Predictions of a model fitted to DFT

[ML-r²SCAN+rVV10] Sr3SbP in P21/c: electron effective mass = 0.30 electron masses
[ML-r²SCAN+rVV10] BaCa4Te5 in P42/mbc: electron effective mass = 0.39 electron masses
[ML-DFT (r2SCAN)] InAl2N3 in P-4: electron effective mass = 0.268 electron masses
[ML-DFT (r2SCAN)] Ga3CaTeO3F9 in C2/m: electron effective mass = 1.85 electron masses